Estimates for ideal, clean interfaces

formula & method & remark & work of separation [J/m²] \\
\hline
cubic OsSi(110)/cubic RbHgF3(110) interface & estimated r²SCAN+rVV10 & - & 2.3 \\
Cmcm ZrSi(010) on Fm-3m MgSe(100) & estimated r²SCAN+rVV10 & this method failed a lab check: work of separation & 1.1 \\